ML-r2SCAN+rVV10 predicts that C₁₃H₁₉AlO₃ (P-1, no. 2) has a hole mass of 9.1 m_e.

ML-r²SCAN predicts that BiO(NO3) (P1) has a hole mass of 3.5 m_e.

ML-r2SCAN+rVV10 gives NH4VO2(HPO4) (Pca21) a hole mass of 9.1 m_e.

ML-r2SCAN+rVV10 gives CsGdMgTe3 (Cmcm) a hole mass of 0.72 m_e.

ML-r2SCAN+rVV10 predicts that K₂PS₃ (C2/m, no. 12) has a hole mass of 2.18 m_e.

ML-r2SCAN+rVV10 gives Na₃I₂Cl (P3m1, no. 156) a hole mass of 2.31 m_e.

ML-r2SCAN+U predicts that Ag2CdSi4O10 (P-1) has a hole mass of 10.3 m_e.

ML-r²SCAN gives BaMg₂InPF₆ (P2₁, no. 4) a hole mass of 1.71 m_e.

ML-r2SCAN+rVV10 gives Li2SiF6 (P321) a hole mass of 17.6 m_e.

ML-r²SCAN gives Ba₃O₂(PO₄) (Cm, no. 8) a hole mass of 5.9 m_e.

ML-r2SCAN+rVV10 gives CsLiLuAgBr₆ (C2/c, no. 15) a hole mass of 2.35 m_e.

ML-r2SCAN+rVV10 gives Na₃Tl₃CaCl₈ (R-3m, no. 166) a hole mass of 1.17 m_e.